Estimated by a model fitted to DFT

formula	functional	remark	work of separation [J/m²]
Fm-3m Co2FeGa(111) on Fm-3m Al(111)	surrogate r²SCAN+rVV10	-	4.18
TaB2(10-12) with a Ni3P(100) overlayer	surrogate r²SCAN+rVV10	-	4.25
V(100) with an YSb(100) overlayer	surrogate r²SCAN+rVV10	-	2.78
CdO(100) with a Cs2P3(111) overlayer	surrogate r²SCAN+rVV10	-	0.42
interface between TiN(001) and C-terminated Ti3AlC(111)	surrogate r²SCAN+rVV10	this method has passed no lab check, and failed one on pairs that react	2.4
P63/mmc Zr(0001) on R-3 ZnPdF6(0001)	surrogate r²SCAN+rVV10	this method failed a lab check: work of separation	8.14
PtCoO2(0001) with a hexagonal NbN(10-12) overlayer	surrogate r²SCAN+rVV10	-	5.8
FeSi(100) with a Tm(0001) overlayer	surrogate r²SCAN+rVV10	this method failed a lab check: work of separation	4.01
NbAs(001) with a ZrTe3(001) overlayer	surrogate r²SCAN+rVV10	-	2.5
SrMoO4(001) with a cubic La(100) overlayer	surrogate r²SCAN+rVV10	this method failed a lab check: work of separation	2.48
cubic CdS(100) with a LaCuOSe(102) overlayer	surrogate r²SCAN+rVV10	-	0.87
TiW(110) [bcc (110)] with an YMg(100) overlayer	surrogate r²SCAN+rVV10	-	2.7
CsCl(100) with a Mo2B(211) overlayer	surrogate r²SCAN+rVV10	this method failed a lab check: work of separation	0.78
interface between Be(0001) and Nb2O5(111)	surrogate r²SCAN+rVV10	this method failed a lab check: a work of adhesion's change between two substrates	1.34
As2Te3(100) with a ZrPtGe(001) overlayer	surrogate r²SCAN+rVV10	this method failed a lab check: work of separation	1.08
Ir(100) with a ZrW2(100) overlayer	surrogate r²SCAN+rVV10	-	6.67
LaRh2(111) with a ScPt3(111) overlayer	surrogate r²SCAN+rVV10	-	3.61
Pmmn RuB2(110) on F-43m AlAs(110)	surrogate r²SCAN+rVV10	this method failed a lab check: work of separation	2.14
Pb(111) on Sn-ended Zr2SnC(0001) (211 MAX structure)	surrogate r²SCAN+rVV10	this method has passed no lab check, and failed one on pairs that react	1.55
cubic ZnS(110) with a BaB2Se6(001) overlayer	surrogate r²SCAN+rVV10	-	0.27
BaSnF6(01-12) with a Pd(111) overlayer	surrogate r²SCAN+rVV10	this method failed a lab check: work of separation	0.54
Mg(0001) on Pt-ended PtCoO2(0001) (delafossite structure)	surrogate r²SCAN+rVV10	this method has passed no lab check, and failed one on pairs that react	4.44
FePt(100) with a Pd5B2(100) overlayer	surrogate r²SCAN+rVV10	-	3.74
Pnma IrGe(011) on I4/mmm Ba2PbO4(110)	surrogate r²SCAN+rVV10	this method failed a lab check: work of separation	1.68
MgPSe3(0001) with a CdZnTe2(100) [zincblende (110)] overlayer	surrogate r²SCAN+rVV10	-	0.19
MgAg(111) with a VRh3(111) overlayer	surrogate r²SCAN+rVV10	-	2.95
LiF(100) with a BaCeO3(010) overlayer	surrogate r²SCAN+rVV10	-	0.63
CaPtO3(010) with a Sn(110) overlayer	surrogate r²SCAN+rVV10	this method failed a lab check: work of separation	2.86
P63/mmc Dy(0001) on C2/m CoGe(100)	surrogate r²SCAN+rVV10	-	3.47
Hf3AlN(021) with a Sr2Nb5O9(001) overlayer	surrogate r²SCAN+rVV10	-	2.35
Pnma YCrO3(001) on Pbam Bi2Al4O9(010)	surrogate r²SCAN+rVV10	-	0.86
PmPo(100) with a Cs(100) overlayer	surrogate r²SCAN+rVV10	-	0.46